Properties predicted by machine learning for known or invented materials.

At the ML-r²SCAN+rVV10 with HSE06 band edges level, P-3m1 CaMg2Bi2(0001) on P42/mnm ZnH2(100) shows a valence offset (film less substrate) of 2.72 eV.
At the ML-r²SCAN+rVV10 with HSE06 band edges level, strontium oxide (100) [Fm-3m]/SiGe(110) [F-43m] shows a valence offset (film less substrate) of -2.41 eV.
According to ML-r²SCAN+rVV10 with HSE06 band edges, ZrGeTe4(010) [Cmc21]/copper gallium diselenide (110) [I-42d] has a valence offset (film less substrate) of 0.44 eV.
At the ML-r²SCAN+rVV10 with HSE06 band edges level, C2/m MgV2O6(001) on I41/amd ScVO4(101) shows a valence offset (film less substrate) of -0.07 eV.
According to ML-r²SCAN+rVV10 with HSE06 band edges, P41212 MgAs4(100) on P63mc AlN(0001)B, fit 2 has a valence offset (film less substrate) of 2.23 eV.
At the ML-r²SCAN+rVV10 with HSE06 band edges level, I4/mmm Tb2O2Te(103) on R3m InSe(0001) (remark: 4f levels left out) shows a valence offset (film less substrate) of 1.10 eV.
According to ML-r²SCAN+rVV10 with HSE06 band edges, copper(I) bromide (110) [F-43m]/dicalcium silicide (011) [Pnma] has a valence offset (film less substrate) of -1.43 eV.
At the ML-r²SCAN+rVV10 with HSE06 band edges level, selenium dioxide (100) [P42/mbc]/iridium trifluoride (01-12) [R-3c] shows a valence offset (film less substrate) of -2.12 eV.
According to ML-r²SCAN+rVV10 with HSE06 band edges, calcium magnesium nitride (0001) [P-3m1]/CuBSe2(101) [I-42d] has a valence offset (film less substrate) of -0.17 eV.
According to ML-r²SCAN+rVV10 with HSE06 band edges, Rb2HgO2(001) [I4/mmm]/cesium lead bromide (010) [Pnma] has a valence offset (film less substrate) of -0.60 eV.
According to ML-r²SCAN+rVV10 with HSE06 band edges, lead iodide (0001) [P63mc]/calcium scandate (001) [Pnma] has a valence offset (film less substrate) of 0.15 eV.
At the ML-r²SCAN+rVV10 with HSE06 band edges level, potassium hexafluorosilicate (110) [Fm-3m]/zinc oxide (11-20) [P63mc] shows a valence offset (film less substrate) of -3.83 eV.
According to ML-r²SCAN+rVV10 with HSE06 band edges, cadmium chloride (0001) [R-3m]/AlInP2(100) [P-4m2] [zincblende (110)], coincidence cell 3 has a valence offset (film less substrate) of -3.14 eV.
According to ML-r²SCAN+rVV10 with HSE06 band edges, Ba3P4(110) [Fdd2]/AlGaAs2(112) [P-4m2] [zincblende (110)] has a valence offset (film less substrate) of 0.37 eV.
At the ML-r²SCAN+rVV10 with HSE06 band edges level, CuRhO2(10-14) [R-3m]/gallium arsenide (110) [F-43m] shows a valence offset (film less substrate) of -0.59 eV.
According to ML-r²SCAN+rVV10 with HSE06 band edges, titanium dioxide (101) [I41/amd]/zinc gallate (111) [Fd-3m] has a valence offset (film less substrate) of -0.85 eV.
At the ML-r²SCAN+rVV10 with HSE06 band edges level, P63/mmc MoSe2(0001) on Fm-3m Rb2PtCl6(110) shows a valence offset (film less substrate) of 2.40 eV.
According to ML-r²SCAN+rVV10 with HSE06 band edges, lanthanum yttrium oxide (100) [Pnma]/copper gallium sulfide (110) [I-42d] has a valence offset (film less substrate) of -2.05 eV.
At the ML-r²SCAN+rVV10 with HSE06 band edges level, Cmce BaSiN2(010) on C2/c SnNb2O6(100) shows a valence offset (film less substrate) of 1.11 eV.
According to ML-r²SCAN+rVV10 with HSE06 band edges, Gd3GaO6(110) [Cmc21]/gallium nitride (11-20) [P63mc] (remark: 4f levels left out) has a valence offset (film less substrate) of -1.00 eV.
According to ML-r²SCAN+rVV10 with HSE06 band edges, boron nitride (0001) [P63/mmc]/PdP2O6(010) [Pmna], coincidence cell 2 has a valence offset (film less substrate) of 2.00 eV.
At the ML-r²SCAN+rVV10 with HSE06 band edges level, lead sulfide (100) [Fm-3m]/silver indium oxide (01-12) [R-3m] shows a valence offset (film less substrate) of 1.30 eV.
At the ML-r²SCAN+rVV10 with HSE06 band edges level, calcium oxide (100) [Fm-3m]/cadmium selenide (10-10) [P63mc] shows a valence offset (film less substrate) of -0.84 eV.
According to ML-r²SCAN+rVV10 with HSE06 band edges, aluminum fluoride (01-12) [R-3c]/beryllium selenide (100) [F-43m] has a valence offset (film less substrate) of -6.54 eV.
According to ML-r²SCAN+rVV10 with HSE06 band edges, disilicon dinitride oxide (110) [Cmc21]/sodium selenide (111) [Fm-3m] has a valence offset (film less substrate) of -1.02 eV.
At the ML-r²SCAN+rVV10 with HSE06 band edges level, lanthanum aluminate (11-20) [R-3c]/lead selenide (110) [Fm-3m], coincidence cell 3 shows a valence offset (film less substrate) of -2.69 eV.
According to ML-r²SCAN+rVV10 with HSE06 band edges, cadmium sulfide (10-10) [P63mc]/lanthanum oxychloride (001) [P4/nmm] has a valence offset (film less substrate) of 1.43 eV.
According to ML-r²SCAN+rVV10 with HSE06 band edges, P31c Si3N4(10-10) on P4mm BaTiO3(100), fit 2 has a valence offset (film less substrate) of 1.33 eV.
At the ML-r²SCAN+rVV10 with HSE06 band edges level, lanthanum oxychloride (001) [P4/nmm]/tantalum(V) nitride (001) [Cmcm] shows a valence offset (film less substrate) of -3.14 eV.
According to ML-r²SCAN+rVV10 with HSE06 band edges, CuScS2(11-20) [P3m1]/cadmium telluride (110) [F-43m] has a valence offset (film less substrate) of 0.06 eV.
According to ML-r²SCAN+rVV10 with HSE06 band edges, hafnium oxide (010) [Pbca]/BiGaO3(001) [Pcca] has a valence offset (film less substrate) of -1.46 eV.
According to ML-r²SCAN+rVV10 with HSE06 band edges, potassium bismuth sulfide (10-14) [R-3m]/Gd3NbO7(100) [Cmcm] (remark: 4f levels left out) has a valence offset (film less substrate) of 1.52 eV.